Estimated by a model fitted to DFT

We ran ML-HSE06 on the Ti_Al-V_O pair in rhombohedral perovskite LaAlO3 (remark: shallow levels aren't counted) and found that its +3/+2 charge-state transition energy above the VBM is 3.32 eV.
We ran ML-predicted HSE06 on a complex of Al at a Si site and Sc on the Si site in sinoite (Si2N2O) (remark: shallow levels aren't counted) and found that its transition level for +1/0 relative to the VBM is 0.23 eV.
When La on Si's site next to a vacancy of Hf in hafnon (HfSiO4) is calculated with estimated HSE06 (remark: shallow levels aren't counted), the energy of the -3/-4 transition above the valence band top is 3.12 eV.
We ran ML-estimated HSE06 on Sc on Be's site next to interstitial H in wurtzite BeO [P63mc] (remark: shallow levels aren't counted) and found that its +2/0 level, VBM-referenced is 4.17 eV.
When a complex of molybdenum replacing a gallium atom and a gallium atom at an interstitial site in β-Ga2O3 is calculated with surrogate HSE06 (remark: shallow levels aren't counted), the ε(+2/+1) referenced to the valence band edge is 3.64 eV.
We ran estimated HSE06 on a N_i interstitial beside a vacancy on the O site in monoclinic HfO2 [P21/c] (remark: shallow levels aren't counted) and found that its +3/+1 ionization level above the VBM is 1.59 eV.
We ran estimated HSE06 on substitutional lithium on the silicon sublattice beside aluminum on the silicon site in quartz (SiO2) [P3221] (remark: shallow levels aren't counted) and found that its E(+1/0) − E_VBM is 1.24 eV.
When the Ga-on-O substitution with the Se_O substitutional defect as its nearest neighbour in monoclinic ZrO2 is calculated with surrogate HSE06 (remark: shallow levels aren't counted), the thermodynamic charge transition level (+7/+5) from the valence band is 0.92 eV.
We ran estimated HSE06 on a nearest-neighbor pair of oxygen in place of one nitrogen atom and a fluorine atom occupying a nitrogen site in h-BN [P63/mmc] (remark: shallow levels aren't counted) and found that its transition level above valence band (0/-1) is 4.2 eV.
We ran ML-estimated HSE06 on the Zn_Ge substitutional defect as a nearest neighbour of the Cu-on-Ge substitution in rutile GeO2 (remark: shallow levels aren't counted) and found that its -3/-4 charge-state transition energy above the VBM is 2.42 eV.
We ran ML-HSE06 on substitutional Fe on the Zn site next to Zr occupying one Zn site in crystalline InGaZnO4, with Ga and Zn ordered in rows (remark: shallow levels aren't counted) and found that its +3/+2 charge-state transition energy above the VBM is 1.46 eV.
We ran surrogate HSE06 on the Cr interstitial in the first coordination shell of the Sc_Ga substitutional defect in zinc-blende GaSb (remark: shallow levels aren't counted) and found that its +1/0 charge-state transition energy above the VBM is 0.46 eV.
We ran ML-predicted HSE06 on the S_C-Y_C pair in cubic diamond (C) (remark: shallow levels aren't counted) and found that its position of the +2/+1 level above the VBM is 0.34 eV.
We ran ML-HSE06 on the C_S-Cu_i complex in zinc-blende ZnS (remark: shallow levels aren't counted) and found that its +1/0 thermodynamic level (from VBM) is 0.68 eV.
We ran estimated HSE06 on the Be-on-W substitution immediately neighbouring C on the W sublattice in bulk 2H-WSe2 (remark: shallow levels aren't counted) and found that its ε(-1/-2) above the valence band maximum is 0.74 eV.
We ran ML-estimated HSE06 on the 1NN complex of the Ge-on-Cu substitution with Sn at a site normally held by Cu in cuprite Cu2O (remark: shallow levels aren't counted) and found that its ε(+1/0) above the valence band maximum is 1.19 eV.
When Re replacing an Al atom beside Ca in place of one Al atom in wurtzite AlN is calculated with ML-estimated HSE06 (remark: shallow levels aren't counted), the position of the -1/-2 level above the VBM is 5.09 eV.
We ran ML-estimated HSE06 on an interstitial H atom immediately neighbouring an extra K atom between lattice sites in zinc-blende GaAs [F-43m] (remark: shallow levels aren't counted) and found that its +2/0 level relative to the VBM is 0.49 eV.
When Au on Si's site next to Be on Si's site in diamond cubic Si [Fd-3m] is calculated with ML-HSE06 (remark: shallow levels aren't counted), the transition level above valence band (+1/0) is 0.04 eV.
When boron on the lanthanum site paired with sulfur replacing an oxygen atom in hexagonal La2O3 is calculated with surrogate HSE06 (remark: shallow levels aren't counted), the -2/-3 charge-state transition energy above the VBM is 5.16 eV.
We ran ML-predicted HSE06 on the Ga_Ca substitutional defect paired with one Ba atom in place of a host Ca atom at nearest-neighbour distance in fluorite CaF2 (remark: shallow levels aren't counted) and found that its transition level for +1/-1 relative to the VBM is 7.25 eV.
We ran estimated HSE06 on B on Hf's site next to a vacancy of Zr in Hf0.5Zr0.5O2 in hafnia's polar orthorhombic form, with Hf and Zr in alternate (001) planes (remark: shallow levels aren't counted) and found that its transition level above valence band (0/-1) is 1.27 eV.
We ran ML-estimated HSE06 on the F_O substitutional defect in the first coordination shell of interstitial Cl in cubic Y2O3 (remark: shallow levels aren't counted) and found that its transition level above valence band (0/-2) is 5.32 eV.
We ran ML-HSE06 on the Ge_Ti-W_Sr pair in tetragonal SrTiO3 (remark: shallow levels aren't counted) and found that its transition level above valence band (+3/+2) is 2.22 eV.
We ran ML-HSE06 on a vacancy left by a missing S atom and one La atom in place of a host Mo atom on neighbouring sites in bulk 2H-MoS2 (remark: shallow levels aren't counted) and found that its energy of the -1/-2 transition above the valence band top is 1.29 eV.
When the B_Ga-Ni_Ga pair in wurtzite GaN is calculated with ML-estimated HSE06 (remark: shallow levels aren't counted), the +1/0 charge-state transition energy above the VBM is 0.29 eV.
We ran surrogate HSE06 on the Al_Ti-C_Ti complex in anatase TiO2 (remark: shallow levels aren't counted) and found that its ε(+2/+1) − E_V is 0.69 eV.
When O at an interstitial site and interstitial C on neighbouring sites in alpha-Al2O3 [R-3c] is calculated with ML-estimated HSE06 (remark: shallow levels aren't counted), the energy of the +4/+2 transition above the valence band top is 1.57 eV.
We ran surrogate HSE06 on Y substituting for Sc adjacent to an empty O lattice site in bixbyite Sc2O3 (remark: shallow levels aren't counted) and found that its transition level above valence band (+2/+1) is 3.41 eV.
We ran estimated HSE06 on Mo on the In site next to Te replacing a P atom in zinc-blende InP [F-43m] (remark: shallow levels aren't counted) and found that its position of the +2/+1 level above the VBM is 0.72 eV.
We ran ML-HSE06 on a nearest-neighbor pair of interstitial C and substitutional Sb on the C sublattice in 4H-SiC (remark: shallow levels aren't counted) and found that its ε(+3/+2) above the valence band maximum is 0.53 eV.
We ran ML-predicted HSE06 on the Ge monovacancy in the first coordination shell of Sn on the Ge sublattice in zinc-blende SiGe [F-43m] (an ordered alloy) (remark: shallow levels aren't counted) and found that its transition level for 0/-1 relative to the VBM is 0.54 eV.